Estimates, from a fitted model

Columns: ML-estimated room-temperature resistivity [μΩ cm]; ML-estimated thermal conductivity [W/m·K]; ML-estimated melting point T_m [K]; ML-estimated Debye temperature [K]
Y2As | 135 8.2 2207 319
BaInPd | 54 14.7 1147 175
Mn3Sn2O2 | 245 5.3 1136 270
LuCo2Ge2 | 30.8 27.5 1688 349
Os0.2C0.8 | 37.7 78 2139 681
Y3Ir4In13 | 36.6 21.8 1387 229
cubic Ta0.8Mo0.2 (#229) | 19.7 43.2 2854 280
As2Hf3 | 371 4.29 2398 264
PS2Zr2 | 91 12.6 1823 314
tetragonal YMo2 (#139) | 34.6 26.3 2047 292
Ti2SiC | 25.9 38.1 2329 714
LuNi6GaGe5 | 49.4 16.7 1349 355
Ru3Ga | 75 15.0 1778 348
Nb1.7Zr1.3AlC2 (P63/mmc) | 58 21.1 2560 566
NiBiPO | 92 11.2 1087 214
Y2InNi2 | 39.6 20.6 1340 277
Ti6Ni16Ge7 | 433 2.78 1549 361
tetragonal PrAl0.9Si1.1 (#141) | 56 3.87 1743 434
cubic TbRh3C (#221) | 88 8.2 1803 332
LiLuGe | 82 3.12 1673 327
hexagonal Ru2FeSi (#194) | 42.5 24.2 1806 431
Mn16GeC4 | 230 4.62 1473 471
YbSiPt | 73 13.2 1859 234
AgGa2 | 12.7 60 562 227